formula  space group  method  work function [eV]
palladium monogermanide(101) surface  Pnma, orthorhombic  ML-DFT-r2SCAN  4.82